A machine-learned model estimated all of the following values to approximate the stated functional; they are not calculations or measurements. Some random noise has been added.

For Zr-ended aluminium diboride-type ZrB2(0001) covered first with 7.7e14 atoms/cm² of Cl and then with Fe(110) (remark: not checked against measurements), the surrogate r2SCAN impurity-modified work of separation is about 0.2 J/m2.
Surrogate r2SCAN predicts the relaxed work of separation for the Cu(001)/FeSi-type CoSi(110) junction incorporating F at an areal density of 11.1 nm^-2 (remark: not checked against measurements) to be about 0.2 J/m².
The surrogate r2SCAN data give the relaxed interfacial work of separation for Zn(0001) on ζ-Fe2N-type W2C(101) with an amount of S equivalent to 1/4 ML trapped beneath the film (remark: not checked against measurements) as about 1.0 J/m2.
Surrogate r2SCAN | NiAl(110) in contact with Si-ended 312 MAX-type Ti3SiC2(0001) across an interface containing H at a dose of 4.5e14 cm^-2 (remark: not checked against measurements) | work of separation after relaxation | 1.7 J/m²
Surrogate r2SCAN+rVV10 relaxed film-substrate work of separation for the Al3Sc(111)/B-ended HfB2(0001) (aluminium diboride structure) interface after the addition of H at a coverage of 0.88 ML (remark: this method has passed no lab check, and failed one on pairs that react): about 1.2 J/m2.
The relaxed separation work (lower of the values for leaving the impurity on the film or on the substrate) obtained with surrogate r2SCAN for MnP-type NiSi(011) covered first with 13.1 B atoms per square nanometre and then with Sb(0001) (remark: not checked against measurements) is 0.6 J/m2.
At the surrogate r2SCAN level, the work of separation (relaxed separated slabs minus the joined interface, per unit area, with the impurity on its preferred side) for the Os(0001)/rutile-type GeO2(110) stack with a sheet density of 9.8e14 H atoms per cm² between the layers (remark: not checked against measurements) is 0.1 J/m².
The relaxed work of adhesion for Sn(100) on Ti-ended Ti2GaC(0001) (211 MAX structure) with 8.2 atoms of H per square nanometre where the two meet (remark: this method has passed no lab check, and failed one on pairs that react), according to surrogate r2SCAN+rVV10, is about 1.56 J/m2.
Surrogate r2SCAN predicts the interfacial work of separation (both surfaces relaxed, impurity retained by the one that binds it more strongly) for the W(110)/B-ended ScB2(11-21) (aluminium diboride structure) interface with Mg at an areal density of 7.2 nm^-2 (remark: not checked against measurements) to be 1.6 J/m2.
The short answer is that the surrogate r2SCAN relaxed work of separation for an interface holding a sheet density of 5.1e14 S atoms per cm² between In(101) and MgF2(110) (rutile structure) (remark: not checked against measurements) is 0.2 J/m².
Question: For the Pd(111)-on-Nb2O5(111) (B-type pentoxide structure) interface carrying Mg at a dose of 5.0e14 cm^-2 (remark: this method failed a lab check: a work of adhesion's change between two substrates), what is the relaxed separation work (lower of the values for leaving the impurity on the film or on the substrate) in surrogate r2SCAN+rVV10? Answer: 1.95 J/m².
The surrogate r2SCAN data give the relaxed separation work (lower of the values for leaving the impurity on the film or on the substrate) for Cu(001) deposited over 2.8 atoms of N per square nanometre on Pd2Si(11-21) (Fe2P structure) (remark: not checked against measurements) as 1.9 J/m2.
